Machine-learning estimates, not calculations

formula	method	remark	work of separation per unit area [J m-2]
YTaO4(001) [P2/c] covered by NdPt2(110) [Fd-3m]	ML-r2SCAN+rVV10	this method failed a lab check: work of separation	1.51
Si(100) [Fd-3m] covered by Th(100) [Fm-3m]	ML-r2SCAN+rVV10	this method failed a lab check: work of separation	2.66
Bi4Te3(10-14) [R-3m] covered by Na2S(111) [Fm-3m]	ML-r2SCAN+rVV10	-	0.3
NaI(100) [Fm-3m] covered by Bi12SiO20(100) [I23]	ML-r2SCAN+rVV10	-	0.47